Estimates from a network trained on simulations for real and hypothetical materials

We ran ML-r²SCAN+rVV10 with HSE06 band edges on the BaSnO3 (110) [Pm-3m]/SiO2 (01-11) [P3221] interface and found that its valence offset (film less substrate) is 1.18 eV.

We ran ML-r²SCAN+rVV10 with HSE06 band edges on the RbMnF3 (100) [Pm-3m]/MgI2 (0001) [P-3m1] interface and found that its valence offset (film less substrate) is 0.69 eV.